According to ML-r²SCAN, orthorhombic La3Fe8Ni4Ge3 (Pmm2) has an average imaginary part of the interband relative permittivity (800–2500 nm) of 43.3.
At the ML-r²SCAN level, orthorhombic SrMg2Rh (Cmcm) shows an average imaginary part of the interband relative permittivity (800–2500 nm) of 31.1.